Machine-learning estimates, not calculations

Within ML-predicted r²SCAN+rVV10, P213 ZrOS(110) on R-3m Ba3As2O8(01-12) is found to have an ideal work of separation of 1.34 J/m^2.